Estimated by a model fitted to DFT

Calculations on NdPt2(110) deposited on LaRh2(110) with ML-predicted r2SCAN+rVV10 yield a W_sep of 3.85 J/m^2.
Calculations on ScAl3(100) deposited on ZnSnAs2(110) with ML-predicted r2SCAN+rVV10 (remark: this method failed a lab check: work of separation) yield a W_sep of 1.37 J/m^2.
Calculations on Ti3O(10-10) deposited on HoTl(111) with ML-predicted r2SCAN+rVV10 yield a W_sep of 2.79 J/m^2.
With ML-predicted r2SCAN+rVV10, we obtain for Y2C(0001) deposited on BaPdS2(110) (remark: this method failed a lab check: work of separation) a W_sep of 2.94 J/m^2.
Calculations on a Pd(111) coating on ReB2(11−20) (rhenium diboride type) with ML-predicted r2SCAN+rVV10 (remark: this method has passed no lab check, and failed one on pairs that react) yield a W_sep of 4.6 J/m^2.
Calculations on ScPt3(100) deposited on Co2MnGe(111) with ML-predicted r2SCAN+rVV10 yield a W_sep of 4.37 J/m^2.
With ML-predicted r2SCAN+rVV10, we obtain for Sr(0001) deposited on YZn(111) a W_sep of 1.36 J/m^2.
Calculations on Im-3m V(110) on Pnnm PtGe2(101) with ML-predicted r2SCAN+rVV10 yield a W_sep of 3.83 J/m^2.
Calculations on Pnma TiSi(110) on Pm-3m CsPbF3(100) with ML-predicted r2SCAN+rVV10 (remark: this method failed a lab check: work of separation) yield a W_sep of 1.16 J/m^2.
Calculations on a Nb(110) coating on LaGaO3(100) (orthorhombic perovskite type) with ML-predicted r2SCAN+rVV10 (remark: this method failed a lab check: a work of adhesion's change between two substrates) yield a W_sep of 2.63 J/m^2.
Calculations on TiO2(110) [P4_2/mnm] deposited on RbTmO2(0001) with ML-predicted r2SCAN+rVV10 yield a W_sep of 0.52 J/m^2.
With ML-predicted r2SCAN+rVV10, we obtain for TaS2(0001) deposited on Pd(100) a W_sep of 2.02 J/m^2.